A fitted model's guesses for known or invented materials (not calculations)

| crystal | method | remark | formation energy [eV/atom] |
|---|---|---|---|
| amorphous Al40Ge40Ta20 oxynitride with 16% N | ML-DFT (r2SCAN) | a learned potential made the glass | -2.4 |
| melt-quenched amorphous Se52As18Ge15Ga15 | ML-r2SCAN+D3 | a learned potential made the glass | -0.3 |
| melt-quenched amorphous As62Se32Ge6 | ML-r2SCAN+D3 | a learned potential made the glass | 0.0 |
| melt-quenched amorphous Te32Ga23Ge19As17Se9 | ML-r2SCAN+D3 | a learned potential made the glass | -0.1 |
| melt-quenched amorphous Te57Sb19Se18Ge6 | ML-r2SCAN+D3 | a learned potential made the glass | 0.0 |
| melt-quenched amorphous AlO0.95N0.37 | ML-DFT (r2SCAN) | a learned potential made the glass | -2.5 |
| melt-quenched amorphous La2O3-SiO2-TiO2 (molar ratio 47.1:42.6:10.3) | ML-DFT (r2SCAN) | a learned potential made the glass | -3.5 |
| melt-quenched amorphous Si0.79Mg0.21O1.15N0.43 | ML-DFT (r2SCAN) | a learned potential made the glass | -2.3 |
| melt-quenched amorphous Te62Sb22As16 | ML-r2SCAN+D3 | a learned potential made the glass | 0.1 |
| amorphous Al39Y32Si26Ti3 oxide | ML-DFT (r2SCAN) | a learned potential made the glass | -3.3 |
| melt-quenched amorphous Mg0.44Al0.39Y0.17O0.88N0.26 | ML-DFT (r2SCAN) | a learned potential made the glass | -2.6 |
| melt-quenched amorphous Se42Ge34Si24 | ML-r2SCAN+D3 | a learned potential made the glass | -0.1 |
| melt-quenched amorphous Se62Ge21Ga12Te5 | ML-r2SCAN+D3 | a learned potential made the glass | -0.3 |
| melt-quenched amorphous S50Se20Sb18As12 | ML-r2SCAN+D3 | a learned potential made the glass | -0.1 |
| melt-quenched amorphous Sc0.46Si0.44Ta0.1O1.61N0.14 | ML-DFT (r2SCAN) | a learned potential made the glass | -3.1 |
| melt-quenched amorphous TaO1.73N0.52 | ML-DFT (r2SCAN) | a learned potential made the glass | -2.3 |
| amorphous Si84Sr16 oxynitride with 20% N | ML-DFT (r2SCAN) | a learned potential made the glass | -2.6 |
| melt-quenched amorphous Ga2O3-Y2O3-SrO (molar ratio 38.5:32.5:29.1) | ML-DFT (r2SCAN) | a learned potential made the glass | -2.9 |
| amorphous Si64La19Al17 oxynitride with 35% N | ML-DFT (r2SCAN) | a learned potential made the glass | -2.4 |
| melt-quenched amorphous Se51As33Si10Ga6 | ML-r2SCAN+D3 | a learned potential made the glass | -0.2 |
| melt-quenched amorphous Ta0.52Si0.48O1.23N0.69 | ML-DFT (r2SCAN) | a learned potential made the glass | -2.1 |
| amorphous Sb20Ge8Si9S63 | ML-r2SCAN+D3 | a learned potential made the glass | -0.3 |
| amorphous Si97Sc3 oxynitride with 8% N | ML-DFT (r2SCAN) | a learned potential made the glass | -2.7 |
| amorphous Si88Ta8Mg4 oxynitride with 39% N | ML-DFT (r2SCAN) | a learned potential made the glass | -2.1 |